Surrogate-model predictions

Calculations on La on Ga's site next to interstitial Cl in zinc-blende GaP with ML-estimated HSE06 yield a binding energy with pair and constituents neutral of 0.39 eV.
Calculations on Y on Zr's site next to interstitial Zr in monoclinic ZrO2 with surrogate HSE06 yield a pair binding energy at total charge 0 of 0.49 eV.
Calculations on a Mg_Ga substitution next to Nb at a Ga site in β-Ga2O3 with estimated HSE06 yield a binding energy in the neutral charge state of 3.33 eV.
With estimated HSE06, we obtain for a complex of a B_Si substitution and hydrogen replacing a silicon atom in 4H-SiC a binding energy (positive if they attract) (B_Si(0) + H_Si(0) → B_Si–H_Si(0)) of 1.04 eV.
Calculations on the +2 state of Sn_Ga–V_Ga pair in zinc-blende GaSb with ML-predicted HSE06 yield a migration barrier of 1.94 eV.
Calculations on a N_O substitution beside Al replacing a Si atom in alpha-quartz SiO2 (P3221) with surrogate HSE06 yield a fixed-charge binding energy (q = 0) of 1.55 eV.
Calculations on substitutional Al on the Si site directly beside Ag substituting for Zr in zircon, ZrSiO4 with ML-predicted HSE06 (remark: shallow levels aren't counted) yield a thermodynamic charge transition level (-3/-4) from the valence band of 2.69 eV.
With surrogate HSE06, we obtain for K on Al's site next to interstitial Cr in wurtzite AlN (remark: shallow levels aren't counted) a 0/-1 ionization level above the VBM of 3.33 eV.